Machine-learning estimates, not calculations

Task: estimate the ML-predicted r²SCAN+rVV10 result for the cubic ScB12(110)/cubic ZnS(110) interface (remark: this method failed a lab check: work of separation).
Answer: W_sep 1.8 J/m^2

Q: What does ML-predicted r²SCAN+rVV10 give for the tetragonal WSi2(110)/rhombohedral Ba2PCl(01-12) interface (remark: this method failed a lab check: work of separation)?
A: The W_sep is 0.8 J/m^2.

Task: estimate the ML-predicted r²SCAN+rVV10 result for P42/mnm V8N(100) on P63/mmc Hf2S(0001).
Answer: W_sep 4.4 J/m^2

Q: What does ML-predicted r²SCAN+rVV10 give for the tetragonal ZnSnP2(110)/tetragonal AgAuF4(110) interface?
A: The W_sep is 1 J/m^2.

Task: estimate the ML-predicted r²SCAN+rVV10 result for the α-Pt2Si(101)/cubic NiAl(110) interface.
Answer: W_sep 2.8 J/m^2

Task: estimate the ML-predicted r²SCAN+rVV10 result for P4/nmm PrOI(001) on P63/mmc SrIn2P2(0001).
Answer: W_sep 0.3 J/m^2

Task: estimate the ML-predicted r²SCAN+rVV10 result for the trigonal PtSe2(0001)/orthorhombic InGaN2(110) [wurtzite (10-10)] interface (remark: this method failed a lab check: work of separation).
Answer: W_sep 0.6 J/m^2

Q: What does ML-predicted r²SCAN+rVV10 give for the cubic NbC(100)/tetragonal Nb4N5(001) interface?
A: The W_sep is 3.3 J/m^2.